ML estimates for materials that may not exist (not first-principles results)

crystal	space group	system	functional	result
ThGe3F10	Cmcm	-	ML-DFT-r2SCAN	E(VB) − E(VB−1) 0.005 eV
monoclinic Sr4ScReSi2O12	Cc, monoclinic	-	ML-DFT-r2SCAN	energy separation to the next conduction band of the same spin 0.14 eV
LiMgAlTeO6	R3	-	ML-r²SCAN+SOC	conduction-band spin splitting 0.0 meV
monoclinic Cu2CdGeTe2S2	C2, monoclinic	-	ML-DFT-r2SCAN	ionic dielectric constant 2.73
monoclinic silver bismuth oxide AgBi3O6	P2/m, monoclinic	-	ML-r²SCAN+SOC	spin-orbit-induced spin splitting in the valence band 0.00 meV
monoclinic yttrium aluminum zirconium oxide YAlZrO5	C2/c, monoclinic	-	ML-r²SCAN+SOC	r2SCAN+SOC band gap 4.81 eV
monoclinic LiYP2O7	P21, monoclinic	-	ML-DFT-r2SCAN	effective e_33 along the optimum direction 0.24 C m⁻²
rhombohedral HgAl4P4S	R3m, rhombohedral	-	ML-r²SCAN+rVV10	longitudinal wave velocity 6.15 km s⁻¹
hexagonal Gd3CuGeS7	P63, hexagonal	-	ML-r²SCAN and r²SCAN+rVV10	highest polar LO phonon frequency 434 cm^-1
NiTaO4	Pc	-	ML-r²SCAN+U shifted to the HSE06 gap	threshold energy for direct absorption of 1 per micrometer 1.80 eV
Ce3Mn6Tl3V2Br28	Pm	-	ML-r²SCAN+U+rVV10	electron effective mass for density of states calculations 11.4 m0
orthorhombic Ca3Au9Sn2 intermetallic	Immm, orthorhombic	-	ML-DFT-r2SCAN	reflectance dip wavelength 525 nm
orthorhombic SrCa3Ta8ZnCd3O28	Immm, orthorhombic	-	ML-GW (G0W0@r²SCAN)	predicted direct band gap 4.69 eV
orthorhombic La5P4O	Immm, orthorhombic	-	ML-r²SCAN+rVV10	elastic modulus c13 49 GPa
tetragonal zinc magnesium telluride ZnMgTe2	P-4m2, tetragonal	-	ML-DFT-HSE06	predicted band gap including spin-orbit coupling 2.32 eV
monoclinic Ni4Ir2Pt3 intermetallic	C2/m, monoclinic	-	ML-DFT-r2SCAN	density of states at the Fermi energy including spin-orbit interaction 1.04 per eV per atom
GaSb–AlGaSb (Al content 37.5%) heterointerface, strained to InAs (001)	-	-	ML-HSE06+SOC	predicted band gap of GaSb 0.60 eV
orthorhombic palladium gallium silicide Pd2Ga2Si	Pmmn, orthorhombic	-	ML-DFT-r2SCAN	unscreened intraband plasma energy 6.01 eV
rhombohedral Ca2SCl2	R-3m, rhombohedral	-	ML-r²SCAN+rVV10 shifted to the HSE06 gap	refractive index n_c at 589 nm 1.86
trigonal potassium manganese molybdenum oxide K4MnMo4O15	P-3, trigonal	for T = 300 K	ML-r²SCAN+U	median relaxation time τ of the heat carriers 4.08 ps
monoclinic sodium barium plutonium oxide NaBa4Pu3O12	C2/m, monoclinic	-	ML-r²SCAN+U	θ_CW 3 K
tetragonal CaCoY3 intermetallic	I4mm, tetragonal	-	ML-DFT-r2SCAN	fraction of daylight transmitted by a 10-nm-thick film 29.6 %
triclinic lanthanum platinum bromide La6PtBr10	P-1, triclinic	for T = 300 K	ML-r²SCAN+rVV10	wavenumber below which vibrational modes carry 50% of the heat current 21.4 cm^-1
TmAgSe2	P-421m	-	ML-r²SCAN+rVV10 and r²SCAN	highest polar LO phonon frequency 210 cm^-1